| compound | method | segregation free energy at grain boundaries (ΔF_seg) [eV] |
|---|---|---|
| solid solution of gold in titanium at a temperature of 400 K | ML-r2SCAN meta-GGA | -0.36 |
| solid solution of selenium in copper at a temperature of 650 K | ML-r2SCAN meta-GGA | -0.81 |
| solid solution of tantalum in aluminum at a temperature of 500 K | ML-r2SCAN meta-GGA | -0.32 |
| Tl in Ru at 850 K | ML-r2SCAN meta-GGA | -0.94 |
| solid solution of bromine in copper at a temperature of 550 K | ML-r2SCAN meta-GGA | -1.14 |
| fluorine in hexagonal close-packed cobalt at 800 K | ML-r2SCAN meta-GGA | -1.10 |
| solid solution of barium in aluminum at a temperature of 750 K | ML-r2SCAN meta-GGA | -2.21 |
| solid solution of bromine in aluminum at a temperature of 400 K | ML-r2SCAN meta-GGA | -1.65 |
| solid solution of germanium in copper at a temperature of 750 K | ML-r2SCAN meta-GGA | -0.38 |
| Ni in Ru at 900 K | ML-r2SCAN meta-GGA | -0.38 |
| B in Mo at 800 K | ML-r2SCAN meta-GGA | -2.91 |
| Cr in Cu at 900 K | ML-r2SCAN meta-GGA | -0.30 |
| boron in hexagonal close-packed cobalt at 700 K | ML-r2SCAN meta-GGA | -1.29 |
| Te in Cu at 850 K | ML-r2SCAN meta-GGA | -0.92 |
| solid solution of yttrium in tantalum at a temperature of 600 K | ML-r2SCAN meta-GGA | -0.96 |
| solid solution of gallium in cobalt at a temperature of 850 K | ML-r2SCAN meta-GGA | -0.20 |